Approximate values: calculated results with some random noise added.

Result for In0.8125Ga0.1875P/In0.875Ga0.125As on InP(001), approximate HSE06 + spin-orbit coupling level, CBO (In0.875Ga0.125As relative to In0.8125Ga0.1875P): -0.82 eV.
The approximate HSE06 + spin-orbit coupling result for the CBO (In0.4375Al0.5625As0.25P0.75 relative to In0.25Ga0.75As0.375P0.625) of the In0.25Ga0.75As0.375P0.625/In0.4375Al0.5625As0.25P0.75 heterojunction on AlAs0.4375P0.5625(001) is about -0.15 eV.
System: the Ge0.09375Si0.90625/Ge0.5625Si0.4375 heterojunction on Si0.4375Ge0.5625(001); functional: approximate HSE06 + spin-orbit coupling; CBO (Si0.4375Ge0.5625 relative to Si0.90625Ge0.09375): 0.61 eV.
Modelling the In0.9375Ga0.0625As0.9375Sb0.0625/AlSb0.75As0.25 heterojunction on GaSb(001) with approximate HSE06 + spin-orbit coupling, one finds that the CBO (AlAs0.25Sb0.75 relative to In0.9375Ga0.0625As0.9375Sb0.0625) is about 1.2 eV.
Method: approximate HSE06 + spin-orbit coupling; property: CBO (CdS relative to Hg0.375Mg0.625S0.8125Se0.1875); structure: the Hg0.375Mg0.625S0.8125Se0.1875/CdS heterojunction on InP(001); value: -0.01 eV.
For the Ga0.3125Al0.6875N/Ga0.75Al0.25N heterojunction on AlN(0001), we find the approximate HSE06 + spin-orbit coupling CBO (Al0.25Ga0.75N relative to Al0.6875Ga0.3125N) to be -0.73 eV.
Density functional theory with approximate HSE06 + spin-orbit coupling puts the CBO (Al0.5625Ga0.4375Sb relative to In0.9375Al0.0625P0.6875Sb0.3125) for In0.9375Al0.0625P0.6875Sb0.3125/Al0.5625Ga0.4375Sb on InP0.5Sb0.5(110) at 1.09 eV.
Evaluating the CBO (InAs relative to InAs0.8125P0.1875) for InAs0.8125P0.1875/InAs on InAs(001) with approximate HSE06 + spin-orbit coupling gives about -0.03 eV.
System: the Si0.59375Ge0.28125Sn0.125/Ge0.78125Si0.21875 heterojunction on Ge(001); functional: approximate HSE06 + spin-orbit coupling; CBO (Si0.21875Ge0.78125 relative to Si0.59375Ge0.28125Sn0.125): about 0.27 eV.
